Surrogate-model predictions

1. cubic InP in F-43m, single Te atom replacing P directly beside the Cl-on-P substitution: estimated HSE06 (remark: shallow levels aren't counted) +3/+1 level, VBM-referenced 0.82 eV
2. 3C-SiC, empty C lattice site adjacent to P on the C sublattice: ML-predicted HSE06 (remark: shallow levels aren't counted) transition level above valence band (+3/+1) 1.13 eV
3. diamond cubic Si, S on Si's site next to interstitial Na: surrogate HSE06 (remark: shallow levels aren't counted) energy of the +2/+1 transition above the valence band top 0.09 eV
4. rutile GeO2, one I atom in place of a host O atom and substitutional N on the O site on neighbouring sites: surrogate HSE06 (remark: shallow levels aren't counted) +3/+2 charge-state transition energy above the VBM 0.38 eV
5. ferroelectric orthorhombic HfO2, first-neighbour pair formed by Te occupying one O site and the Ta_Hf substitutional defect: estimated HSE06 stabilization energy of the pair in Ta_Hf(-3) + Te_O(0) → Ta_Hf–Te_O(-3) 1.3 eV
6. wurtzite GaN, W at a Ga site next to a Ni_i interstitial: ML-predicted HSE06 (remark: shallow levels aren't counted) transition level for +2/+1 relative to the VBM 1.77 eV
7. tetragonal ZrO2, interstitially diffusing In, q = +1: ML-r2SCAN diffusion barrier 1.45 eV
8. bixbyite In2O3, nitrogen atom occupying an oxygen site paired with phosphorus replacing an indium atom: ML-predicted HSE06 (remark: shallow levels aren't counted) location of ε(+6/+5) above the valence band edge 0.19 eV
9. HfZrO4 in Pc, La at a site normally held by Hf next to S on the O sublattice, an ordered alloy: ML-predicted HSE06 binding energy (positive if they attract) (La_Hf(-1) + S_O(+2) → La_Hf–S_O(+1)) 0.73 eV
10. zinc-blende SiGe, Sb on Si's site next to interstitial Mn, an ordered alloy: surrogate HSE06 binding energy (positive if they attract) (Sb_Si(+1) + Mn_i(+1) → Sb_Si–Mn_i(+2)) -0.21 eV
11. h-BN in P63/mmc, interstitial Na in the first coordination shell of a single Zr atom replacing B: ML-HSE06 (remark: shallow levels aren't counted) 0/-1 ionization level above the VBM 5.54 eV
12. Si2N2O, interstitially diffusing Zn in charge state +1, orthorhombic: estimated r2SCAN migration energy 0.44 eV
13. α-quartz SiO2, extra F atom between lattice sites next to a vacant Si site: ML-predicted HSE06 binding energy when E_F lies at the conduction band's bottom -1.56 eV
14. zinc-blende GaP, carbon replacing a phosphorus atom paired with a V_Ga vacancy: estimated HSE06 pair binding energy at total charge -2 -0.16 eV
15. rhombohedral LaAlO3, one Y atom in place of a host Al atom with one Mg atom in place of a host La atom as its nearest neighbour: surrogate HSE06 binding energy (positive if they attract) (Mg_La(-1) + Y_Al(0) → Mg_La–Y_Al(-1)) 0.44 eV
16. alpha-Al2O3 in R-3c, 1NN complex of Zr on the Al sublattice with the Ba_Al substitutional defect: surrogate HSE06 energy released by the reaction Ba_Al(-1) + Zr_Al(-1) → Ba_Al–Zr_Al(-2) 0.14 eV